amorphous SiO2/HfO2 with a mixed-oxide dipole layer (75% Sn, 25% Nd); ML-DFT-r2SCAN (remark: a learned potential made the glass; this method failed a lab check; the HfO2 is largely crystalline); threshold shift: -0.168 V
amorphous SiO2/HfO2 with an oxide layer of 50% Eu and 50% P; ML-DFT-r2SCAN (remark: a learned potential made the glass; this method failed a lab check; the HfO2 is largely crystalline); threshold shift: -0.412 V
amorphous SiO2/HfO2 with an oxide layer of 75% Ba and 25% P; ML-DFT-r2SCAN (remark: a learned potential made the glass; this method failed a lab check; the HfO2 is largely crystalline); threshold shift: -1.179 V
amorphous SiO2/HfO2 with a mixed-oxide dipole layer (75% Ti, 25% Al); ML-DFT-r2SCAN (remark: a learned potential made the glass; this method failed a lab check; the HfO2 is largely crystalline); threshold shift: 0.006 V